ML estimates for possibly hypothetical materials (not first-principles results):

Compound & Symmetry & System & Functional & Remark & Result \\
\hline
Ag2 Al2 Se3 Te1 & C2, #5 & I-on-Te substitution, growth conditions most conducive to defect formation & ML-r2SCAN+rVV10 with HSE06 band edges & further charges may be stable & formation energy with the Fermi level at midgap 0.9 eV \\
Ag1 Cd1 Cu1 Se4 Si1 & I-4, #82 & Mg-on-Cu substitution, growth conditions most conducive to defect formation & ML-r2SCAN with HSE06 band edges & further charges may be stable & formation energy with the Fermi level at midgap 0.4 eV \\
O2 Sn1 & P21/c, #14 & Sr-on-Sn substitution, growth conditions most conducive to defect formation & ML-r2SCAN with HSE06 band edges & further charges may be stable & formation energy with the Fermi level at midgap 4.9 eV \\
LuVO4 & I41/amd & Si on V's site, in the growth that favours it most & ML-r2SCAN with HSE06 band edges & further charges may be stable & formation energy with the Fermi level at midgap 0.5 eV \\
Ba5 O14 Sc6 & Cmc21, #36 & Na at an interstitial site, growth conditions most conducive to defect formation & ML-r2SCAN+rVV10 with HSE06 band edges & further charges may be stable & formation energy with the Fermi level at midgap -0.5 eV \\
O2 Sb1 & Pnna, #52 & Zn-on-O substitution, growth conditions most conducive to defect formation & ML-r2SCAN with HSE06 band edges & further charges may be stable & formation energy with the Fermi level at midgap 3.1 eV \\
ZnSnTeO & C2 & interstitial Zn & an ML model of the study of a defect (r2SCAN, against HSE06's band edges, with one trapped carrier's self-interaction removed) & further charges may be stable & formation energy of the defect with the Fermi level at mid-gap, under growth conditions that favour it 1.7 eV \\
As2 Be1 Si1 & Pmc21, #26 & H at an interstitial site & an ML model of the study of a defect (r2SCAN, against HSE06's band edges) & further charges may be stable & formation energy of the defect with the Fermi level at mid-gap, under growth conditions that favour it 2.0 eV \\
Dy1 K1 S2 & R-3m, #166 & Se-on-S substitution, growth conditions most conducive to defect formation & ML-r2SCAN+rVV10 with HSE06 band edges & further charges may be stable & formation energy with the Fermi level at midgap 0.2 eV \\
Ni2SiO4 olivine & - & H at an interstitial site & an ML model of the study of a defect (r2SCAN, against HSE06's band edges) & further charges may be stable & formation energy of the defect with the Fermi level at mid-gap, under growth conditions that favour it 1.7 eV \\
La6 O6 Se3 Te2 Zn2 & Imm2, #44 & Cl-on-Se substitution & an ML model of the study of a defect (r2SCAN, against HSE06's band edges, with one trapped carrier's self-interaction removed) & further charges may be stable & formation energy of the defect with the Fermi level at mid-gap, under growth conditions that favour it 0.0 eV \\
MgHgSi2As4 & I-4 & As vacancy, in the growth that favours it most & ML-r2SCAN+rVV10 with HSE06 band edges & further charges may be stable & formation energy with the Fermi level at midgap 2.3 eV \\
LaAlV2O8 & P-3m1 & interstitial H & an ML model of the study of a defect (r2SCAN, against HSE06's band edges, with one trapped carrier's self-interaction removed) & further charges may be stable & formation energy of the defect with the Fermi level at mid-gap, under growth conditions that favour it 0.3 eV \\
Ba2 Hf1 Li1 O8 Re1 & P213, #198 & H at an interstitial site & an ML model of the study of a defect (r2SCAN, against HSE06's band edges) & further charges may be stable & formation energy of the defect with the Fermi level at mid-gap, under growth conditions that favour it -0.3 eV \\
Bi1 In3 S4 & Cc, #9 & Er-on-In substitution, growth conditions most conducive to defect formation & ML-r2SCAN+rVV10 with HSE06 band edges & further charges may be stable & formation energy with the Fermi level at midgap 0.6 eV \\
Sm3CuGeS7 & P63 & Mg on Cu's site, in the growth that favours it most & ML-r2SCAN+rVV10 with HSE06 band edges & further charges may be stable & formation energy with the Fermi level at midgap 0.7 eV \\